Ba2GaPo(10-10) [P6_3/mmc, no. 194] by ML-LDA → work function 2.6 eV
bcc gold, dilute Y impurity by ML-r2SCAN → solution energy referenced to the solute's elemental chemical potential -2.6 eV
Sc16Ti9Al4Ag3 [P6_3/mmc, no. 194] by ML-r2SCAN → E_f -0.1 eV/atom
MgBeTe2 [Pna2_1, no. 33] by ML-HSE06 → clamped-ion dielectric permittivity ε(∞) 5.9
YAuS3 [C2/m, no. 12] by ML-r2SCAN+rVV10 → conduction-band effective mass 0.5 m₀
tetragonal MnGa(101)/monoclinic CoGe(001), coincidence cell 3 by ML-r2SCAN+rVV10 (remark: this method failed a lab check) → ideal work of separation (W_sep) 3.2 J/m²
Ba2CoF6 [I4/mmm] by ML-r2SCAN+U → mh* 31 m₀
Bi7Ta3O18 [P1], (1-13) surface by ML-r2SCAN+rVV10 → ionization potential 5.7 eV
TiFe6SiIr4 [P2_1, no. 4] by ML-r2SCAN → resistivity ρ at 300 K 64 μΩ-cm
PtGe2 in contact with GaP(001) by ML-r2SCAN → energy per unit interface area 0.8 J/m²
germanium selenide (GeSe) [Cmc2_1, no. 36] by ML-r2SCAN → ε_elec from r2SCAN 13
Ba2Al14Cu9Ni4 [P-6, no. 174] by ML-r2SCAN → B0 97 GPa
Li3CrF6 [P2_1/c, no. 14] by ML-HSE06 → predicted band gap 6.0 eV
LuAlEuO6 [Cmcm, no. 63] by ML-r2SCAN → E_f -2.8 eV/atom
palladium (Pd) [Fm-3m, no. 225], dilute Au impurity by ML-r2SCAN → solution energy referenced to the solute's elemental chemical potential -0.1 eV
Hf6MnCo [Cm, no. 8] by ML-r2SCAN → plasma frequency ωp 2.0 eV
LaPS4 [I4_1/acd, no. 142], lanthanum-site hafnium by ML-r2SCAN+rVV10 with HSE06 band edges (remark: further charges may be stable) → (+/0) charge transition level above the VBM 2.6 eV
Sc3ZnN [Pm-3m], (100) surface by ML-r2SCAN → surface energy σ 1.4 J/m²
Pt4Bi3Sb5 [Pm] by ML-r2SCAN → plasma frequency ωp 3.4 eV
BaPd3P2 [C2/m, no. 12] by ML-r2SCAN → plasma frequency ωp 2.9 eV
BiGeSe3(0001) [R-3, no. 148] by ML-r2SCAN+rVV10 → ionization potential 5.8 eV
zirconyl nitrate (ZrO(NO3)2) [Cmc2_1, no. 36] by ML-r2SCAN and r2SCAN+rVV10 → low-frequency dielectric constant 7
YTaGa2TeO10 [Pm] by ML-r2SCANh → clamped-ion dielectric permittivity ε(∞) 4.0
Sm7CrNb8O32 [C2, no. 5] by ML-r2SCAN (remark: 4f levels left out) → predicted band gap 2.6 eV